1. InKO$_{6}$Se$_{2}$ (Cmm2, No. 35), (010)-oriented surface: ML-r²SCAN E$_{surf}$ 0.38 J m⁻²
2. CdSe$_{2}$ (Pa-3, No. 205), (210)-oriented surface: ML-r²SCAN+rVV10 E$_{surf}$ 0.53 J m⁻²
3. BiNTi$_{3}$ (Pm-3m, No. 221), (110)-oriented surface: ML-r²SCAN E$_{surf}$ 1.31 J m⁻²
4. FeNb$_{2}$Pd$_{9}$ (P4/mmm, No. 123), (112)-oriented surface: ML-r²SCAN E$_{surf}$ 1.79 J m⁻²
5. Ti6In3Te2Se (Cmcm), (111) surface: ML-r²SCAN E$_{surf}$ 0.98 J m⁻²
6. AgCdRhSi (F-43m, No. 216), (110)-oriented surface: ML-GGA-PBEsol E$_{surf}$ 0.83 J m⁻²
7. Ge$_{4}$Pt$_{4}$Rb$_{3}$ (I-43m, No. 217), (321)-oriented surface: ML-GGA-PBEsol E$_{surf}$ 0.66 J m⁻²
8. AuMgY (P-62m, No. 189), (21-30)-oriented surface: ML-r²SCAN E$_{surf}$ 1.18 J m⁻²
9. Ga$_{2}$In$_{3}$Mg (C2/m, No. 12), (110)-oriented surface: ML-r²SCAN+rVV10 E$_{surf}$ 0.61 J m⁻²
10. ZrFe2 (Fd-3m), (100) surface: ML-r²SCAN E$_{surf}$ 2.50 J m⁻²
11. Bi$_{5}$GePt$_{3}$ (P31m, No. 157), (0001)-oriented surface: ML-r²SCAN+rVV10 E$_{surf}$ 0.39 J m⁻²
12. AsFe (Pnma, No. 62), (010)-oriented surface: ML-r²SCAN E$_{surf}$ 1.26 J m⁻²
13. AlAsGa$_{2}$Te$_{3}$ (P1, No. 1), (010)-oriented surface: ML-r²SCAN E$_{surf}$ 0.42 J m⁻²
14. Hf$_{2}$N$_{5}$Ti$_{4}$ (C2/m, No. 12), (001)-oriented surface: ML-r²SCAN E$_{surf}$ 2.26 J m⁻²
15. Co$_{3}$ThY (Immm, No. 71), (130)-oriented surface: ML-r²SCAN E$_{surf}$ 1.40 J m⁻²
16. BeHf (Cmcm, No. 63), (110)-oriented surface: ML-r²SCAN E$_{surf}$ 2.28 J m⁻²